Estimated by a model fitted to DFT

{"formula": "fcc palladium(100) deposited on cubic LaRu2(111)", "xc": "ML-estimated r2SCAN+rVV10", "work of separation [J m-2]": 3.58}
{"formula": "P6/mmm SrPd5(0001) on Im-3m Mo(110)", "xc": "ML-estimated r2SCAN+rVV10", "work of separation [J m-2]": 4.89}
{"formula": "P63/mmc WB2(0001) on F-43m ZnSe(111)B", "xc": "ML-estimated r2SCAN+rVV10", "remark": "this method failed a lab check: work of separation", "work of separation [J m-2]": 2.94}
{"formula": "P63/mmc InGaO3(11-20) on C2/m Ga4GeO8(001)", "xc": "ML-estimated r2SCAN+rVV10", "work of separation [J m-2]": 1.43}
{"formula": "cubic titanium nitride (100) deposited on hexagonal Pt2Si3(0001)", "xc": "ML-estimated r2SCAN+rVV10", "work of separation [J m-2]": 1.52}
{"formula": "body-centered tetragonal indium(101) deposited on D022 NbGa3(112)", "xc": "ML-estimated r2SCAN+rVV10", "work of separation [J m-2]": 1.55}
{"formula": "antifluorite potassium telluride (110) deposited on rhombohedral strontium nitride bromide (10-14)", "xc": "ML-estimated r2SCAN+rVV10", "work of separation [J m-2]": 0.37}
{"formula": "cubic LaRh2(110) deposited on L10 NbIr(110)", "xc": "ML-estimated r2SCAN+rVV10", "work of separation [J m-2]": 4.18}
{"formula": "Pm-3m AuZn(100) on Fd-3m ZnGa2O4(100)", "xc": "ML-estimated r2SCAN+rVV10", "remark": "this method failed a lab check: work of separation", "work of separation [J m-2]": 1.82}
{"formula": "hexagonal Mo2GaC(10-12) deposited on trigonal titanium diselenide (0001)", "xc": "ML-estimated r2SCAN+rVV10", "work of separation [J m-2]": 1.32}
{"formula": "hexagonal scandium monotelluride (10-10) deposited on L21 Co2FeAl(111)", "xc": "ML-estimated r2SCAN+rVV10", "work of separation [J m-2]": 2.15}
{"formula": "P63/mmc Pt2B(10-10) on Fm-3m Rh(100)", "xc": "ML-estimated r2SCAN+rVV10", "work of separation [J m-2]": 4.36}